# ML estimates (not first-principles results)

Q: What does ML-r2SCAN+rVV10 give for amorphous 65.2GeO₂·26.1ZnO·8.7Ga₂O₃ (remark: a learned potential made the glass)?
A: The formation energy relative to the pure elements is -1.74 eV atom⁻¹.

Q: What does ML-r2SCAN+rVV10 give for amorphous Al69Zr26Si5 oxide (remark: a learned potential made the glass)?
A: The formation energy relative to the pure elements is -3.33 eV atom⁻¹.

Task: estimate the ML-r2SCAN+rVV10 result for amorphous 65.3Ta₂O₅·34.7ZrO₂ (remark: a learned potential made the glass).
Answer: formation energy relative to the pure elements -3.15 eV atom⁻¹

Task: estimate the ML-r2SCAN+rVV10 result for amorphous Hf₆₀N₉H₃₁ (ρ = 2.542 g/cm³) (remark: a learned potential made the glass).
Answer: formation energy relative to the pure elements -0.43 eV atom⁻¹

Task: estimate the ML-r2SCAN+rVV10 result for amorphous Te₃₃Se₆₇ (remark: a learned potential made the glass).
Answer: formation energy relative to the pure elements 0.10 eV atom⁻¹

Q: What does ML-r2SCAN+rVV10 give for amorphous Ba7Te85S8 (remark: a learned potential made the glass)?
A: The formation energy relative to the pure elements is -0.05 eV atom⁻¹.

Task: estimate the ML-r2SCAN+rVV10 result for amorphous 64Nb₂O₅·36Ta₂O₅ (remark: a learned potential made the glass).
Answer: formation energy relative to the pure elements -2.90 eV atom⁻¹

Task: estimate the ML-r2SCAN+rVV10 result for amorphous B₀.₆₂Si₀.₃₈O₁.₀₂₉N₀.₄₄₁ (remark: a learned potential made the glass).
Answer: formation energy relative to the pure elements -2.11 eV atom⁻¹

Task: estimate the ML-r2SCAN+rVV10 result for amorphous Ti58Hf35P7 oxide (remark: a learned potential made the glass).
Answer: formation energy relative to the pure elements -3.38 eV atom⁻¹

Task: estimate the ML-DFT (r2SCAN) result for amorphous La₆₈Ni₁₅Co₈N₉ (remark: a learned potential made the glass).
Answer: formation energy relative to the pure elements -0.25 eV atom⁻¹

Task: estimate the ML-r2SCAN+rVV10 result for amorphous 52.1SrO·18.3Ta₂O₅·29.6ZrO₂ (remark: a learned potential made the glass).
Answer: formation energy relative to the pure elements -3.36 eV atom⁻¹

Q: What does ML-r2SCAN+rVV10 give for amorphous AlO₀.₂₈₅N₀.₈₁ (remark: a learned potential made the glass)?
A: The formation energy relative to the pure elements is -1.80 eV atom⁻¹.

Q: What does ML-r2SCAN+rVV10 give for amorphous 27.4Al₂O₃·36.9HfO₂·35.7SiO₂ (remark: a learned potential made the glass)?
A: The formation energy relative to the pure elements is -3.27 eV atom⁻¹.

Q: What does ML-r2SCAN+rVV10 give for amorphous 86.4TiO₂·13.6Sc₂O₃ (remark: a learned potential made the glass)?
A: The formation energy relative to the pure elements is -3.42 eV atom⁻¹.

Task: estimate the ML-r2SCAN+rVV10 result for amorphous Si₆₀C₂₈H₁₂ (at.%, ρ = 2.249 g/cm³) (remark: a learned potential made the glass).
Answer: formation energy relative to the pure elements 0.24 eV atom⁻¹

Q: What does ML-r2SCAN+rVV10 give for amorphous In₁₁C₆₅N₂₄ (ρ = 2.820 g/cm³) (remark: a learned potential made the glass)?
A: The formation energy relative to the pure elements is 0.22 eV atom⁻¹.

Q: What does ML-r2SCAN+rVV10 give for a-SiAlON (26.7 at.% Si, 15 at.% Al, 23.3 at.% O and 35 at.% N) (remark: a learned potential made the glass)?
A: The formation energy relative to the pure elements is -1.85 eV atom⁻¹.

Q: What does ML-r2SCAN+rVV10 give for amorphous Se79Ti21 oxide (remark: a learned potential made the glass)?
A: The formation energy relative to the pure elements is -1.50 eV atom⁻¹.

Q: What does ML-r2SCAN+rVV10 give for amorphous 89Ta₂O₅·11Bi₂O₃ (remark: a learned potential made the glass)?
A: The formation energy relative to the pure elements is -2.90 eV atom⁻¹.

Task: estimate the ML-r2SCAN+rVV10 result for amorphous Ni75Li25 oxide (remark: a learned potential made the glass).
Answer: formation energy relative to the pure elements -1.46 eV atom⁻¹

Q: What does ML-DFT (r2SCAN) give for amorphous Fe₈₁Hf₅B₁₄ (remark: a learned potential made the glass)?
A: The formation energy relative to the pure elements is 0.04 eV atom⁻¹.

Q: What does ML-r2SCAN+rVV10 give for amorphous 60GeO₂·30HfO₂·10ZnO (remark: a learned potential made the glass)?
A: The formation energy relative to the pure elements is -2.31 eV atom⁻¹.

Q: What does ML-r2SCAN+rVV10 give for amorphous 61.3In₂O₃·14.5SnO₂·16.1SiO₂·8.1ZnO (remark: a learned potential made the glass)?
A: The formation energy relative to the pure elements is -1.91 eV atom⁻¹.

Task: estimate the ML-r2SCAN+rVV10 result for amorphous B52Ge28Bi20 oxide (remark: a learned potential made the glass).
Answer: formation energy relative to the pure elements -2.03 eV atom⁻¹

Q: What does ML-r2SCAN+rVV10 give for amorphous 80.7SiO₂·10.5B₂O₃·8.8MgO (remark: a learned potential made the glass)?
A: The formation energy relative to the pure elements is -2.88 eV atom⁻¹.

Task: estimate the ML-r2SCAN+rVV10 result for amorphous As₁₃Sb₂₆Se₆₁ (remark: a learned potential made the glass).
Answer: formation energy relative to the pure elements -0.12 eV atom⁻¹

Task: estimate the ML-r2SCAN+rVV10 result for amorphous 62.6TeO₂·27.5HfO₂·9.9Nb₂O₅ (remark: a learned potential made the glass).
Answer: formation energy relative to the pure elements -2.09 eV atom⁻¹

Task: estimate the ML-r2SCAN+rVV10 result for amorphous La52Si48 oxynitride with 69% N (remark: a learned potential made the glass).
Answer: formation energy relative to the pure elements -2.07 eV atom⁻¹

Task: estimate the ML-r2SCAN+rVV10 result for amorphous 85.6SiO₂·11.1B₂O₃·3.3MgO (remark: a learned potential made the glass).
Answer: formation energy relative to the pure elements -2.89 eV atom⁻¹

Q: What does ML-r2SCAN+rVV10 give for amorphous Al39La36Ti25 oxide (remark: a learned potential made the glass)?
A: The formation energy relative to the pure elements is -3.48 eV atom⁻¹.

Task: estimate the ML-r2SCAN+rVV10 result for amorphous As21Si17Se62 (remark: a learned potential made the glass).
Answer: formation energy relative to the pure elements -0.22 eV atom⁻¹

Q: What does ML-r2SCAN+rVV10 give for amorphous Ti₅₁Al₂₁Se₂₈ (remark: a learned potential made the glass)?
A: The formation energy relative to the pure elements is -0.68 eV atom⁻¹.